Approximate values from a learned model for known or invented materials:

With ML-HSE06+SOC, we obtain for the Al0.5Ga0.5P0.6875Sb0.3125–In0.0625Al0.375Ga0.5625As0.1875P0.8125 heterointerface, (110) orientation, at the in-plane lattice constant of Ge (remark: this method failed a lab check) an Ec(In0.0625Al0.375Ga0.5625As0.1875P0.8125) - Ec(Al0.5Ga0.5P0.6875Sb0.3125) of 0.1 eV.

Calculations on a-Hf–Mo–Au–N (39 at.% Hf, 24 at.% Mo, 21 at.% Au and 16 at.% N) with ML-DFT (r2SCAN) (remark: a learned potential made the glass) yield a density of 13.5 g/cm3.

Calculations on a-Hf-Al-Ta-O-N (cation ratio Hf:Al:Ta = 44:33:23, N/(N+O) = 0.37) with ML-r2SCAN+rVV10 (remark: a learned potential made the glass) yield a density of 8.0 g/cm3.

Calculations on a film of crystalline MoAlN2 on amorphous HfO2, with 4.5 interfacial O atoms per nm² with ML-DFT (r2SCAN) (remark: a learned potential made the glass; this method failed a lab check) yield a gate electrode EWF of 4.7 eV.

Calculations on ordered Ge0.5Si0.5S2 (space group I-4, no. 82) with ML-DFT (r2SCAN) (remark: without LO-TO splitting) yield a highest phonon wavenumber at q = 0 (without LO–TO splitting) of 523 1/cm.

Calculations on a (10-10)-oriented Cu8AlSi2 surface (space group P-3m1, no. 164) with ML-DFT (r2SCAN) yield a surface energy γ of 1.3 J m-2.

With ML-r2SCAN with HSE06 band edges, we obtain for InGaAs2 (110) with a VRh3 overlayer (remark: this method failed a lab check) an electron injection barrier of 0.0 eV.

Calculations on a neutral Fe vacancy in Ni3BFe8 (space group R3m) (Fe-rich) with ML-DFT (r2SCAN) yield a defect formation enthalpy ΔHf of 1.4 eV.

Calculations on Ca2ZrF8 (space group Pnma) with ML-DFT (r2SCAN) yield an ε(0) of 9.

Calculations on a vacant sulfur site in Ca2TiS4 (space group P21/m, no. 11) with ML-DD-RSH-CAM (remark: further charges may be stable) yield a (+/0) CTL above the VBM of 3.0 eV.

Calculations on a-Ge–Te (14 at.% Ge and 86 at.% Te) with ML-r2SCAN+rVV10 (remark: a learned potential made the glass) yield a Young's modulus of 19 GPa.

Calculations on bilayer Sb4Te3Se3 with ML-r2SCAN+rVV10 (remark: this method failed a lab check) yield a separation energy per unit area of 0.31 J m-2.

Calculations on a neutral Ni vacancy in Ni7Rh56Au (space group P212121) (Ni-rich) with ML-DFT (r2SCAN) yield a defect formation enthalpy ΔHf of 1.5 eV.

Calculations on body-centered cubic Li (110) on a D03-ordered Fe3Al (100) substrate, fit 4 with ML-r2SCAN+rVV10 (remark: this method failed a lab check) yield a work of separation per unit area of 2.0 J m-2.

Calculations on a-YBSiAlOx (Y:B:Si:Al = 43:23:18:16) with ML-r2SCAN+rVV10 (remark: a learned potential made the glass) yield an energy of formation of -3.3 eV per atom.

With an ML model of the study of a defect (r2SCAN, against HSE06's band edges), we obtain for nitrogen replacing oxygen in Ag2Ta4O11 (space group C2/c, no. 15) (remark: further charges may be stable) a defect formation energy E_f (EF at midgap, most favorable chemical potentials) of 3.7 eV.